Q: What does ML-r2SCAN with hybrid band edges give for amorphous Si0.7Be0.3O1.7 on 4H-SiC (remark: a learned potential made the glass; this method failed a lab check)?
A: The band offset CBM(insulator) − CBM(semiconductor) is 2.80 eV.

Task: estimate the ML-r²SCAN result for a largely disordered La/a-HfSiO4 stack (remark: a learned potential made the glass; this method failed a lab check).
Answer: effective gate work function φ_m,eff 3.65 eV